Estimated by a model fitted to DFT

With estimated HSE06, we obtain for substitutional nickel on the hafnium sublattice beside sodium substituting for hafnium in polar orthorhombic HfO2 a pair binding energy at total charge 0 of 1.24 eV.